Formula; Symmetry; Method; Formation energy [eV/atom]
MnAg4SnTe5Se; Pm; ML-r2SCAN+rVV10; -0.15
Cs2PbZn2S4; C2/m; ML-r2SCAN+rVV10; -1.08
CaFe10O16; C222_1; ML-r2SCAN+U; -1.80
LiZn3N; P6_3/mmc; ML-r2SCAN+rVV10; -0.20